Neural-network predictions for materials that may not exist (not simulated directly):

## amorphous 70.9Bi2O3–29.1ZrO2 (mol%)
ML-r2SCAN results
remark: a learned potential made the glass
ε_s: 25.7

## amorphous As55Te45
an ML model of a learned potential results
specific mass: 5.28 g/cm³

## Lu8Si4O14Te5Se (I41/amd)
ML-HSE06, on the structure from r²SCANh results
electronic contribution to the relative permittivity at the HSE06 level: 5.37

## Co2Rh3(02-21) surface (R-3m, no. 166)
ML-r2SCAN results
work function: 4.89 eV

## cubic K2Pt(110) with a pyroxene-type BiGaO3(001) overlayer
ML-r²SCAN+rVV10 with HSE06 band edges results
E_v(BiGaO3) - E_v(K2Pt): -1.34 eV

## TiV3P4S14 (P21), (111) surface
ML-r2SCAN results
ionization energy: 5.46 eV

## CaMg6Ga (Amm2, no. 38)
ML-PBEsol+SOC results
electron-phonon resistivity at 300 K: 17.9 uOhm cm

## La0.7B0.3O1.5 on an indium arsenide substrate
ML-r²SCAN with hybrid band edges results
remark: a learned potential made the glass; this method failed a lab check
conduction-edge offset (barrier for electrons): 3.72 eV

## amorphous Ti72Si24Al4 oxynitride with 14% N
ML-r2SCAN results
remark: a learned potential made the glass
formation energy: -2.63 eV atom⁻¹

## TlLaF4 (P21/m, no. 11)
ML-r2SCAN results
estimated band-gap energy: 4.66 eV

## α-Ga2O3(0001)/YGe interface
ML-r²SCAN with HSE06 band edges results
remark: this method failed a lab check
electron barrier height: 0.07 eV

## β-Al0.5In0.25Ga1.25O3/β-(Al0.75In0.25)2O3 on a (010) β-Al1.25In0.25Ga0.5O3 substrate
an ML model of a dielectric-dependent hybrid+SOC results
remark: this method failed a lab check
E_c(β-Al1.5In0.5O3) - E_c(β-Al0.5In0.25Ga1.25O3): 0.58 eV

## crystalline Hf3MoC4 in contact with hafnium oxide, interfacial oxygen 7 nm⁻²
ML-r2SCAN results
remark: a learned potential made the glass
work per unit area to separate the interface without relaxation: 3.03 J m⁻²

## hexagonal tungsten carbide (10-10) with a trigonal BaMg2As2(10-11) overlayer
ML-r²SCAN+rVV10 results
remark: this method failed a lab check
ideal work of separation: 1.27 J m⁻²

## In0.4375Al0.1875Ga0.375As/gallium arsenide on a (001) AlAs substrate
ML-HSE06+SOC results
remark: this method failed a lab check
E_c(GaAs) - E_c(In0.4375Al0.1875Ga0.375As): 0.16 eV

## Pt2Ge on diamond(111)
ML-r2SCAN results
interface energy per unit area: 3.43 J m⁻²